Q: What does an ML model of a dielectric-dependent hybrid + SOC give for CaSnO3/LaSc0.75Y0.25O3 on CaZr0.25Hf0.75O3(001) (remark: this method failed a lab check)?
A: The electron barrier from the first layer into the second is 2.44 eV.

Q: What does ML-r²SCAN give for tetragonal Ca₂Sc₃RuSn₂ (space group P4/mmm, #123)?
A: The bulk modulus is 60 GPa.

Task: estimate the ML-r²SCAN result for PrNb2Ir2 (space group I4/mcm).
Answer: shear modulus 58 GPa

Task: estimate the ML-r2SCAN+rVV10 result for P63/mmc Ti(10-10) on F-43m YPtSb(110) (remark: this method failed a lab check).
Answer: work of separation 2.97 J/m²

Task: estimate the ML-r²SCAN result for orthorhombic Rh₁₄ZnMo (space group Amm2, #38).
Answer: plasma frequency 4.21 eV

Task: estimate the ML-r2SCAN+rVV10 result for Be(0001) on top of BeAl₂O₄(101) (remark: this method failed a lab check).
Answer: work of separation 1.19 J/m²

Q: What does ML-r²SCAN give for FeRu5Ga4 (space group P4/mmm)?
A: The plasma frequency is 4.76 eV.

Q: What does ML-r²SCAN give for a (101)-oriented surface of monoclinic Gd₃Nb₄O₃ (space group P2₁/m, #11)?
A: The surface energy is 1.53 J/m².

Task: estimate the ML-r2SCAN+rVV10 with HSE06 band edges result for a film of RbBr(110) [Fm3̄m] on CuGaS₂(101) [I4̄2d].
Answer: valence offset (film less substrate) -2.18 eV

Q: What does ML-HSE06 give for monoclinic Dy₂WO₆ (space group C2/c, #15) (remark: 4f levels left out)?
A: The predicted band gap is 4.22 eV.

Task: estimate the ML-r2SCAN+rVV10 result for orthorhombic CsCeCdSe₃ (space group Cmcm, #63).
Answer: hole mass 28.9 m_e

Q: What does ML-r²SCAN give for the a-SiO₂/AlHf interface (remark: a learned potential made the glass)?
A: The unrelaxed work of separation is 1.64 J/m².

Task: estimate the ML-r²SCAN result for a dilute Lu impurity in hexagonal scandium (space group P6₃/mmc, #194).
Answer: heat of solution from its element 0.31 eV

Task: estimate the ML-r2SCAN+rVV10 result for W₅Si₃(100) [I4/mcm] grown on Ba₂OTe(001) [P4/nmm] (remark: this method failed a lab check).
Answer: work of separation 0.99 J/m²

Task: estimate the ML-r²SCAN result for monoclinic FeIn₂GaO₆ (space group Cm, #8).
Answer: electronic permittivity by r2SCAN 4.58

Task: estimate the ML-r²SCAN result for the (11-20) surface of Ti2Co3Si (space group P63/mmc).
Answer: work function 4.29 eV

Task: estimate the ML-r²SCAN result for orthorhombic KAg₃S₂ (space group Pnc2, #30).
Answer: static dielectric constant 13.0

Q: What does ML-r2SCAN+rVV10 give for P42/mnm IrO2(100) on Fm-3m NiSi2(110) (remark: this method failed a lab check)?
A: The work of separation is 3.61 J/m².

Task: estimate the ML-r²SCAN result for a neutral vacancy on the P sublattice in triclinic Mg₂Pd₆BP (space group P1̄, #2) (in the phosphorus-rich limit).
Answer: formation energy 2.13 eV

Q: What does an ML model of a dielectric-dependent hybrid + SOC give for the β-Ga₀.₅Al₁.₅O₃/β-Ga₀.₇₅Al₁.₂₅O₃ heterojunction (substrate: β-Al₁.₅Ga₀.₅O₃(001)) (remark: this method failed a lab check)?
A: The hole barrier from the first layer into the second is -0.09 eV.

Task: estimate the ML-r²SCAN result for trigonal YThPt₂Sn₂ (space group P3̄m1, #164).
Answer: shear modulus 47.3 GPa

Q: What does ML-r2SCAN with hybrid band edges give for the a-Ta₀.₇Sm₀.₃O₁.₈₅/3C-SiC interface (remark: a learned potential made the glass; this method failed a lab check; 4f levels left out)?
A: The electron barrier is 1.83 eV.

Task: estimate the ML-r2SCAN+rVV10 with HSE06 band edges result for a film of AlInP₂(001) [P4̄m2] [zincblende (100)] on LiO(101̄2) [P6₃/mmc].
Answer: valence offset (film less substrate) 1.60 eV

Q: What does ML-r2SCAN+rVV10 give for hexagonal Cs₂Hg₃(CO₃)₃F₂ (space group P6₃/mmc, #194)?
A: The bulk modulus is 40.2 GPa.

Task: estimate the ML-r2SCAN+rVV10 with HSE06 band edges result for ML GaTe in contact with ZrN(100) (remark: this method failed a lab check).
Answer: electron barrier 0.30 eV

Task: estimate the ML-HSE06 result for a vacancy on the S sublattice in orthorhombic SnGeS₂ (space group Pmc2₁, #26) (remark: further charges may be stable).
Answer: transition level above valence band (+1/0) 0.55 eV

Task: estimate the ML-r2SCAN+rVV10 result for a-Ge₁₃S₆₈Te₁₉ (remark: a learned potential made the glass).
Answer: density 3.19 g/cm³

Task: estimate the ML-r2SCAN+rVV10 with HSE06 band edges result for I-42d MgGeP2(001) on Pbam Bi2Al4O9(100), fit 2.
Answer: valence offset (film less substrate) 1.83 eV

Q: What does ML-r²SCAN give for a (010)-oriented surface of triclinic iron tetraphosphide (space group P1̄, #2) (from the bulk band edges)?
A: The ionization energy is 5.42 eV.

Q: What does ML-r²SCAN give for PtSn₄/c-BN(001)?
A: The interface energy is 4.66 J/m².

Q: What does ML-r2SCAN+rVV10 give for C10H10MnTa8O6 (space group P-1)?
A: The hole mass is 7.5 m_e.

Task: estimate the ML-r2SCAN with hybrid band edges result for the a-Al₀.₆B₀.₄O₁.₅/4H-SiC interface (remark: a learned potential made the glass; this method failed a lab check).
Answer: electron barrier 1.74 eV